Estimates, from a fitted model

For each compound: ML-estimated bulk modulus [GPa]; ML-estimated Young's modulus [gigapascals]; ML-estimated polycrystalline shear modulus [GPa]; ML-estimated hardness [GPa]
Gd4Mn5Ge6 | 87, 133, 54, 4.72
Co0.3Ir0.7CrFeAl | 204, 243, 100, 6.5
Ca2PtO4 | 138, 155, 61, 7.4
MgH | 43.4, 65, 27, 1.61
SrB4 | 144, 271, 120, 23.9
hexagonal ZrNbAlGd [P6_3/mmc, No. 194] | 86, 102, 40, 4.06
Ce2Dy | 25.1, 37.4, 15, 0.405
Na4ZrSi3Te5Se | 25.2, 37.1, 15, 1.88
Hf0.81Y0.19O1.94 | 184, 239, 90, 12.8
SbO | 37.7, 59, 25, 3.03
TbYO3 | 152, 189, 74, 8.0
hexagonal Gd3O7Ho2 [P6_3/mmc, No. 194] | 138, 168, 65, 7.7
NdCuHgClO3 | 77, 84, 32, 3.24
orthorhombic FeBrO [Pmmn, No. 59] | 33.4, 48.3, 19, 3.19
BaGd2O4 | 106, 137, 56, 6.2
MgPtAs | 117, 92, 33, 4.50